Estimates for ideal, clean interfaces

When a film of V₃Si(100) (Pm3̄n) on ZnO(101̄0) (P6₃mc) is calculated with estimated r2SCAN+rVV10 (remark: this method failed a lab check: work of separation), the work of separation is 2.4 J/m².

We ran estimated r2SCAN+rVV10 on a film of NiAl(110) (Pm3̄m) on FeNi₃(100) (Pm3̄m) and found that its work of separation is 4 J/m².

We ran estimated r2SCAN+rVV10 on Fm-3m Cu(111) on I41/amd WB(001) and found that its work of separation is 4 J/m².

When a film of Bi₁₂SiO₂₀(100) (I23) on Sr₃SiO(010) (Pnma) is calculated with estimated r2SCAN+rVV10, the work of separation is 1.6 J/m².

When P42/mnm MgSb2O6(001) on P4/nmm BaHfN2(001) is calculated with estimated r2SCAN+rVV10, the work of separation is 1.5 J/m².

When a film of ZnAl₂Se₄(001) (I4̄) on BiOCl(001) (P4/nmm) is calculated with estimated r2SCAN+rVV10, the work of separation is 0.5 J/m².

We ran estimated r2SCAN+rVV10 on a film of TaO₂(100) (P4₂/mnm) on Th(100) (Fm3̄m) and found that its work of separation is 1.9 J/m².

We ran estimated r2SCAN+rVV10 on a film of TmTl(110) (Pm3̄m) on Ag₃AsSe₃(112̄0) (R3c) (remark: this method failed a lab check: work of separation) and found that its work of separation is 1.7 J/m².

When a film of RuAl(111) (Pm3̄m) on InP(111)B (F4̄3m) is calculated with estimated r2SCAN+rVV10 (remark: this method failed a lab check: work of separation), the work of separation is 4.8 J/m².

When a film of Ti₃Al(0001) (P6₃/mmc) on LaPt₂(111) (Fd3̄m) is calculated with estimated r2SCAN+rVV10, the work of separation is 3.5 J/m².

We ran estimated r2SCAN+rVV10 on a film of MoSi₂(101) (I4/mmm) on FeAl₆(001) (Cmcm) and found that its work of separation is 3 J/m².

When Fm-3m NiO(100) on P63/mmc BaAgP(10-12) is calculated with estimated r2SCAN+rVV10, the work of separation is 0.8 J/m².